{"formula": "LaYO₃(100)/HfGeTe₄(010)", "xc": "ML-r²SCAN+rVV10", "shortest distance across [Å]": 2.42}
{"formula": "RbAgO(110)/Ag₂BaS₂(0001)", "xc": "ML-r²SCAN+rVV10", "shortest distance across [Å]": 2.36}
{"formula": "TiSi(110)/SrMoO₄(112)", "xc": "ML-r²SCAN+rVV10", "shortest distance across [Å]": 1.86}
{"formula": "BaAg₅(10-10)/Zr₅Al₃C(0001)", "xc": "ML-r²SCAN+rVV10", "shortest distance across [Å]": 2.54}
{"formula": "TaS₂(0001)/GeSb₂Te₄(0001), fit 2", "xc": "ML-r²SCAN+rVV10", "shortest distance across [Å]": 3.37}
{"formula": "P-4m2 AlInP2(100) [zincblende (110)] on C2/m As2Te3(001)", "xc": "ML-r²SCAN+rVV10", "shortest distance across [Å]": 2.37}
{"formula": "CsF(100)/BiAlO₃(11-20)", "xc": "ML-r²SCAN+rVV10", "shortest distance across [Å]": 2.11}
{"formula": "Imm2 Cu2SnTe3(010) on R-3 TiNb3O6(11-20)", "xc": "ML-r²SCAN+rVV10", "shortest distance across [Å]": 2.00}
{"formula": "TaIr₃(110)/AlInAs₂(100) [zincblende (110)]", "xc": "ML-r²SCAN+rVV10", "shortest distance across [Å]": 2.40}
{"formula": "Pa(110)/RbLuO₂(0001), fit 3", "xc": "ML-r²SCAN+rVV10", "shortest distance across [Å]": 3.85}
{"formula": "Tc(10-10)/SnO₂(100)", "xc": "ML-r²SCAN+rVV10", "shortest distance across [Å]": 1.95}
{"formula": "MoB₂(10-11)/triclinic HfZrO₄(101) [baddeleyite (-101)]", "xc": "ML-r²SCAN+rVV10", "shortest distance across [Å]": 1.53}